Estimated by a model fitted to DFT

baddeleyite-type HfO2, Ca on Hf's site next to Na on Hf's site by ML-HSE06 (remark: shallow levels aren't counted) => position of the -3/-5 level above the VBM 2.47 eV